Task: estimate the ML-r2SCAN result for Rb3H6TeO6I3 in R-3c, rhombohedral.
Answer: E(VB) − E(VB−1) 0.00 eV

Task: estimate the ML-r2SCAN result for Na3LiTbY3O8 in Cmc2_1, orthorhombic.
Answer: E(VB) − E(VB−1) 0.00 eV

Task: estimate the ML-r2SCAN+rVV10 result for Ba4ZrSb4 in P4_2/nmc, tetragonal.
Answer: E(VB) − E(VB−1) 0.00 eV

Q: What does ML-r2SCAN give for K4AsP3O12 in Pnna, orthorhombic?
A: The E(VB) − E(VB−1) is 0.00 eV.

Q: What does ML-r2SCAN give for BaCaBr4 in I4_1/amd, tetragonal?
A: The E(VB) − E(VB−1) is 0.02 eV.

Q: What does ML-r2SCAN+rVV10 give for RbGaBr3 in P21/c?
A: The E(VB) − E(VB−1) is 0.00 eV.

Q: What does ML-r2SCAN give for Na2AgSbS3 in P21/c?
A: The E(VB) − E(VB−1) is 0.00 eV.

Q: What does ML-r2SCAN+rVV10 give for RuC4O4 in Ibam?
A: The E(VB) − E(VB−1) is 0.01 eV.

Q: What does ML-r2SCAN give for Bi2ZnZrO6 in Cmmm?
A: The E(VB) − E(VB−1) is 0.30 eV.

Q: What does ML-r2SCAN+rVV10 give for RbKH2Cl4 in I422, tetragonal?
A: The E(VB) − E(VB−1) is 0.01 eV.

Task: estimate the ML-r2SCAN+rVV10 result for Ca2AgScSe4 in P2/m, monoclinic.
Answer: E(VB) − E(VB−1) 0.29 eV

Task: estimate the ML-r2SCAN+rVV10 result for CH5TeSCl3 in P1.
Answer: E(VB) − E(VB−1) 0.37 eV